Estimates, from a fitted model

Columns: ML-estimated in-plane lattice constant [Å]; ML-estimated bulk modulus [GPa]; ML-estimated Debye temperature [K]; ML-estimated highest phonon frequency [THz]; ML-estimated heat of formation [eV/atom]
Mo0.97W0.03 (Im-3m), 3.180 270 453 7.95 -0.03
DyVSi (I4/mmm), 3.920 100 331 9.91 -0.65
Nb0.86Ta0.14Se2 (P63/mmc), 3.428 48 223 9.18 -1.0
Ta0.335Nb0.335Pt0.011Hf0.099Zr0.11Ti0.11 (Im-3m), 3.858 140 230 7.77 -0.09
Sr2.29Ba4.71Cu6O18 (P-3c1), 6.88 80 326 19.4 -1.8
Ni3Bi4(OF)6 (I-43m), 6.83 90 311 19.2 -1.8
ReNa2I6 (R-3), 9.02 14 111 6.54 -0.67
Ni3As4(OF)6 (I-43m), 8.68 66 368 24.3 -1.8
C2H6Co (P42/mnm), 5.892 23 411 95.7 -0.05
Al6HfMn6 (P6/mmm), 5.693 130 516 12.2 -0.31
Ca2O (R-3m), 3.804 41 337 10.1 -2.1